Estimates, from a fitted model

# ML-estimated Debye temperature [K]; ML-estimated formation energy [eV atom⁻¹]; ML-estimated volume per atom [Å³]
Na0.04Li0.96I is 196 -1.41 27.4
Ba0.89Ir4As0.72P11.28 is 399 -0.73 16.50
Nd2BSi is 278 -0.64 22.7
HfSiC is 500 -0.68 13.38
LaGe2Mo2 is 304 -0.49 19.21
Sc5Te3.6Se0.4 is 259 -1.28 24.5
SrAl0.86Ga0.14Ge is 270 -0.55 25.2
Rh15Ir2O15 is 356 -0.67 11.22
Hf2.2Pd2Sn0.8 is 242 -0.74 18.57
C3K5O is 237 -0.43 24.9
Rb4Si23 is 446 -0.08 20.6
Y2GaSi2 is 396 -0.78 20.1
NiSbTa is 281 -0.30 17.64
Nb7Co3B8 is 685 -0.70 10.90
Al6Co21Sb2 is 363 -0.23 12.12
LaNi2P1.6Ge0.4 is 404 -0.97 15.85